{"compound": "Ba4ZrAs4", "space_group": "P42/nmc", "system": "As vacancy, in the growth that favours it most", "method": "ML-r2SCAN+rVV10 with HSE06 band edges", "remark": "further charges may be stable", "energy of defect formation with the Fermi level at the gap centre [eV]": 0.8}